ML estimates for possibly hypothetical materials:

When Pt<sub>3</sub>Sn(111)/BaF<sub>2</sub>(110) (fluorite type) is calculated with ML-r²SCAN+rVV10 with HSE06 band edges, the electron barrier is 4.3 eV.
When Ag(111)/NaCl(110) (rock salt type) is calculated with ML-r²SCAN+rVV10 with HSE06 band edges, the electron barrier is 2.8 eV.
We ran ML-r²SCAN+rVV10 with HSE06 band edges on Pt(111)/MgGa<sub>2</sub>O<sub>4</sub>(001) (spinel type) and found that its electron barrier is 2.4 eV.
We ran ML-r²SCAN+rVV10 with HSE06 band edges on Cu(111)/BeO(11−20) (wurtzite type) and found that its electron barrier is 5.2 eV.
We ran ML-r²SCAN+rVV10 with HSE06 band edges on AgMg(110)/La<sub>2</sub>SiO<sub>5</sub>(100) (X1 oxyorthosilicate type) and found that its electron barrier is 1.9 eV.
We ran ML-r²SCAN+rVV10 with HSE06 band edges on TiN(001)/GaPO<sub>4</sub>(01−12) (berlinite type) and found that its electron barrier is 1.8 eV.
When Cu<sub>3</sub>Au(111)/WO<sub>3</sub>(001) (monoclinic tungsten trioxide type) is calculated with ML-r²SCAN+rVV10 with HSE06 band edges, the electron barrier is 0.3 eV.
We ran ML-r²SCAN+rVV10 with HSE06 band edges on Ta(110) on SrF2(111) (fluorite structure) and found that its electron barrier is 2.5 eV.
We ran ML-r²SCAN+rVV10 with HSE06 band edges on Bi(0001) on YAlO3(100) (orthorhombic perovskite structure) and found that its electron barrier is 3.6 eV.
We ran ML-r²SCAN+rVV10 with HSE06 band edges on CuAu(101)/GaN(11−20) (wurtzite type) and found that its electron barrier is 1.5 eV.
We ran ML-r²SCAN+rVV10 with HSE06 band edges on Cu(001) on TiO2(101) (anatase structure) and found that its electron barrier is 0.1 eV.
When Nb(110)/TeO<sub>2</sub>(101) (paratellurite type) is calculated with ML-r²SCAN+rVV10 with HSE06 band edges, the electron barrier is 1.7 eV.
When Pt(001)/MgTiO<sub>3</sub>(10−14) (ilmenite type) is calculated with ML-r²SCAN+rVV10 with HSE06 band edges, the electron barrier is 1.9 eV.
When Ni(111) on ZnWO4(010) (wolframite structure) is calculated with ML-r²SCAN+rVV10 with HSE06 band edges, the electron barrier is 0.6 eV.
We ran ML-r²SCAN+rVV10 with HSE06 band edges on NiAl(110)/ZnF<sub>2</sub>(110) (rutile type) and found that its electron barrier is 1.2 eV.
When CoAl(110) on LaScO3(010) (orthorhombic perovskite structure) is calculated with ML-r²SCAN+rVV10 with HSE06 band edges, the electron barrier is 2.9 eV.
When Cu(001)/SrSnO<sub>3</sub>(001) (orthorhombic perovskite type) is calculated with ML-r²SCAN+rVV10 with HSE06 band edges, the electron barrier is 0.3 eV.
When TiN(001)/MgGa<sub>2</sub>O<sub>4</sub>(001) (spinel type) is calculated with ML-r²SCAN+rVV10 with HSE06 band edges, the electron barrier is 0.5 eV.
When Pd(001) on ZnTiO3(0001) (ilmenite structure) is calculated with ML-r²SCAN+rVV10 with HSE06 band edges, the electron barrier is 2.4 eV.
When RuAl(110)/CaF<sub>2</sub>(110) (fluorite type) is calculated with ML-r²SCAN+rVV10 with HSE06 band edges, the electron barrier is 3.9 eV.
We ran ML-r²SCAN+rVV10 with HSE06 band edges on Sb(0001)/Ta<sub>3</sub>N<sub>5</sub>(011) (pseudobrookite type) and found that its electron barrier is 0.1 eV.
We ran ML-r²SCAN+rVV10 with HSE06 band edges on Ce(111)/Sc<sub>2</sub>O<sub>3</sub>(110) (bixbyite type) and found that its electron barrier is 1.2 eV.
When Sr(111) on Al2SiO5(101) (andalusite structure) is calculated with ML-r²SCAN+rVV10 with HSE06 band edges, the electron barrier is 1.6 eV.
We ran ML-r²SCAN+rVV10 with HSE06 band edges on Zr(0001)/LaInO<sub>3</sub>(100) (orthorhombic perovskite type) and found that its electron barrier is 0.6 eV.